{"formula": "Rh3Y", "sg": "Cmcm", "xc": "ML-r2SCAN+rVV10", "hydrostatic bulk modulus [GPa]": 173}
{"formula": "AlZn2Fe3", "sg": "C2/m", "xc": "ML-DFT (r2SCAN)", "hydrostatic bulk modulus [GPa]": 132}
{"formula": "SrCaZrAl4", "sg": "I4mm", "xc": "ML-r2SCAN+U", "hydrostatic bulk modulus [GPa]": 57}
{"formula": "Rh4NiGe2", "sg": "R-3m", "xc": "ML-DFT (r2SCAN)", "hydrostatic bulk modulus [GPa]": 213}
{"formula": "Au2Pb2InHo", "sg": "F-43m", "xc": "ML-DFT (r2SCAN)", "hydrostatic bulk modulus [GPa]": 72}
{"formula": "TiAg3Y", "sg": "P21/m", "xc": "ML-DFT (r2SCAN)", "hydrostatic bulk modulus [GPa]": 88}
{"formula": "Mn2HfMg", "sg": "P-31m", "xc": "ML-DFT (r2SCAN)", "hydrostatic bulk modulus [GPa]": 66}
{"formula": "Fe12Co21Si24Pd5", "sg": "P-1", "xc": "ML-DFT (r2SCAN)", "hydrostatic bulk modulus [GPa]": 199}
{"formula": "GaGe4As", "sg": "P3m1", "xc": "ML-DFT (r2SCAN)", "hydrostatic bulk modulus [GPa]": 72}
{"formula": "Zr2Pd3Cu", "sg": "P-3m1", "xc": "ML-DFT (r2SCAN)", "hydrostatic bulk modulus [GPa]": 154}
{"formula": "Al2SiO5", "sg": "Cmc21", "xc": "ML-DFT (r2SCAN)", "hydrostatic bulk modulus [GPa]": 179}
{"formula": "Mn5Mo2VB2", "sg": "P4/mbm", "xc": "ML-DFT (r2SCAN)", "hydrostatic bulk modulus [GPa]": 195}